Estimates for ideal, clean interfaces

According to estimated r²SCAN+rVV10, hexagonal ZnS (0001)A deposited on hexagonal TlInS2 (0001) has a work of separation of 0.4 J/m².
According to estimated r²SCAN+rVV10, P-1 Ca2V2O7(001) on P2/c LuTaO4(010) has a work of separation of 0.79 J/m².
According to estimated r²SCAN+rVV10, tetragonal TaO2 (110) deposited on rhombohedral LiCoO2 (10-14) (remark: this method failed a lab check: work of separation) has a work of separation of 1.35 J/m².
According to estimated r²SCAN+rVV10, cubic ScNi2 (100) deposited on tetragonal Nb5Si3 (100) has a work of separation of 4.07 J/m².
According to estimated r²SCAN+rVV10, cubic MgCu2 (110) deposited on cubic NaCl (110) (remark: this method failed a lab check: work of separation) has a work of separation of 0.62 J/m².
At the estimated r²SCAN+rVV10 level, rhombohedral Mo3Te4 (10-11) deposited on hexagonal WC (10-10) shows a work of separation of 1.1 J/m².
According to estimated r²SCAN+rVV10, Pnma CaSnO3(100) on P21/c LaTaO4(001) has a work of separation of 1.65 J/m².
According to estimated r²SCAN+rVV10, rhombohedral KTbS2 (10-11) deposited on tetragonal KrF2 (101) has a work of separation of 0.55 J/m².